{"formula": "orthorhombic RbNa2NpU2F12", "sg": "C2221", "xc": "ML-r²SCAN+U", "energy of formation [eV/atom]": -3.71}
{"formula": "tetragonal TlPbO2", "sg": "I4/mcm", "xc": "ML-r²SCAN+rVV10", "energy of formation [eV/atom]": -0.98}
{"formula": "tetragonal VTiCuGe2", "sg": "I-4m2", "xc": "ML-DFT-r2SCAN", "energy of formation [eV/atom]": -0.35}
{"formula": "tetragonal Ca7ZnCd2In", "sg": "I4/mmm", "xc": "ML-DFT-r2SCAN", "energy of formation [eV/atom]": -0.29}
{"formula": "orthorhombic K4TeSe2", "sg": "Cmcm", "xc": "ML-r²SCAN+rVV10", "energy of formation [eV/atom]": -1.21}
{"formula": "tetragonal Y2ScCuPdS5", "sg": "I-4m2", "xc": "ML-DFT-r2SCAN", "energy of formation [eV/atom]": -1.71}
{"formula": "monoclinic NaCu2(TaO4)2(OH)2", "sg": "C2/m", "xc": "ML-DFT-r2SCAN", "energy of formation [eV/atom]": -1.82}
{"formula": "monoclinic SiNi3Ge2H2", "sg": "C2", "xc": "ML-DFT-r2SCAN", "energy of formation [eV/atom]": -0.11}
{"formula": "monoclinic TiNb6MoO20", "sg": "Pm", "xc": "ML-r²SCAN+U", "energy of formation [eV/atom]": -2.80}
{"formula": "monoclinic Cu8Zn2Al", "sg": "C2/m", "xc": "ML-DFT-r2SCAN", "energy of formation [eV/atom]": -0.10}
{"formula": "orthorhombic Ir3In3Pb2Al", "sg": "Pmm2", "xc": "ML-DFT-r2SCAN", "energy of formation [eV/atom]": -0.24}
{"formula": "TiFe3Te6", "sg": "P2", "xc": "ML-DFT-r2SCAN", "energy of formation [eV/atom]": -0.25}